Estimates for ideal, clean interfaces

Task: estimate the estimated r2SCAN+rVV10 result for P63/mmc NiAs(10-10) on P4/nmm TaMoN(001).
Answer: work of separation per unit area 1.3 J/m²

Task: estimate the estimated r2SCAN+rVV10 result for pyrite-type PdSb2(100) grown on rhombohedral NaScO2(10-14) (remark: this method failed a lab check: work of separation).
Answer: work of separation per unit area 0.4 J/m²

Q: What does estimated r2SCAN+rVV10 give for rhombohedral KLaS2(10-14) grown on cubic SrTiO3(100)?
A: The work of separation per unit area is 0.8 J/m².

Q: What does estimated r2SCAN+rVV10 give for R-3m Bi2Se3(0001) on R-3m Sr2NI(0001)?
A: The work of separation per unit area is 0.2 J/m².

Task: estimate the estimated r2SCAN+rVV10 result for L21 Co2FeAl(110) grown on orthorhombic BaTiO3(010) (remark: this method failed a lab check: work of separation).
Answer: work of separation per unit area 1.4 J/m²

Task: estimate the estimated r2SCAN+rVV10 result for orthorhombic NiGe(101) grown on fcc Au(110).
Answer: work of separation per unit area 2.4 J/m²

Task: estimate the estimated r2SCAN+rVV10 result for hexagonal SrCuAs(0001) grown on rhombohedral Bi2Te2Se(0001).
Answer: work of separation per unit area 0.8 J/m²

Q: What does estimated r2SCAN+rVV10 give for fcc Al(111) grown on hexagonal NbB2(11-20)?
A: The work of separation per unit area is 2.9 J/m².

Q: What does estimated r2SCAN+rVV10 give for γ′-Cu3Al(021) grown on β′-TaRu(110)?
A: The work of separation per unit area is 4 J/m².

Q: What does estimated r2SCAN+rVV10 give for cubic AlAs(110) grown on orthorhombic SiS2(110)?
A: The work of separation per unit area is 0.2 J/m².

Q: What does estimated r2SCAN+rVV10 give for Pm-3m AuZn(100) on F-43m YNiBi(100) (remark: this method failed a lab check: work of separation)?
A: The work of separation per unit area is 2.2 J/m².

Q: What does estimated r2SCAN+rVV10 give for orthorhombic PtSi(100) grown on trigonal TiSe2(0001)?
A: The work of separation per unit area is 0.9 J/m².

Task: estimate the estimated r2SCAN+rVV10 result for orthorhombic PtSi(011) grown on wurtzite CuI(10-10) (remark: this method failed a lab check: work of separation).
Answer: work of separation per unit area 0.8 J/m²

Q: What does estimated r2SCAN+rVV10 give for hexagonal Ni3N(0001) grown on hexagonal HfB2(10-11)?
A: The work of separation per unit area is 4.6 J/m².

Q: What does estimated r2SCAN+rVV10 give for cubic MgAu(110) grown on rhombohedral Ni3C(11-23)?
A: The work of separation per unit area is 2.8 J/m².

Q: What does estimated r2SCAN+rVV10 give for rhombohedral Sb2Te3(0001) grown on orthorhombic GeS(001)?
A: The work of separation per unit area is 0.2 J/m².

Q: What does estimated r2SCAN+rVV10 give for F-43m NiMnSb(111) on P-3m1 Er2O2Se(0001) (remark: this method failed a lab check: work of separation)?
A: The work of separation per unit area is 1.9 J/m².

Task: estimate the estimated r2SCAN+rVV10 result for P6222 NbSi2(0001) on R-3 NiTiO3(0001) (remark: this method failed a lab check: work of separation).
Answer: work of separation per unit area 1.9 J/m²

Q: What does estimated r2SCAN+rVV10 give for the Nb(110)–Ta-terminated TaN(10−12) (tungsten carbide structure) interface (remark: this method has passed no lab check, and failed one on pairs that react)?
A: The interface separation energy is 4 J/m².

Task: estimate the estimated r2SCAN+rVV10 result for tetragonal Sr4As2O(001) grown on hexagonal WSe2(0001).
Answer: work of separation per unit area 0.5 J/m²

Q: What does estimated r2SCAN+rVV10 give for cubic BaZrO3(110) grown on tetragonal ZrO2(001)?
A: The work of separation per unit area is 2.1 J/m².

Task: estimate the estimated r2SCAN+rVV10 result for WC-type MoP(10-10) grown on scheelite-type SrZnF4(101) (remark: this method failed a lab check: work of separation).
Answer: work of separation per unit area 0.8 J/m²

Q: What does estimated r2SCAN+rVV10 give for Hf(0001) on MoSi2(110) (molybdenum disilicide structure) (remark: this method has passed no lab check, and failed one on pairs that react)?
A: The interface separation energy is 4.3 J/m².

Q: What does estimated r2SCAN+rVV10 give for P6/mmm TaB2(0001) on Pm-3m TiRu(110)?
A: The work of separation per unit area is 5.4 J/m².